Machine-learning estimates, not calculations

monoclinic ZrO2 in P21/c, complex of Sc substituting for Zr and a Fe_i interstitial by ML-predicted HSE06 -> binding energy (positive if they attract) (Sc_Zr(0) + Fe_i(+3) → Sc_Zr–Fe_i(+3)) 0.65 eV
monoclinic HfO2, Ti_Hf-Ni_i pair by estimated HSE06 -> energy gain upon Ti_Hf(0) + Ni_i(0) → Ti_Hf–Ni_i(0) 0.58 eV
3C-SiC, nearest-neighbour pair of one P atom in place of a host Si atom and substitutional Li on the C site by ML-predicted HSE06 -> binding energy for E_F pinned at the valence band's top 0.24 eV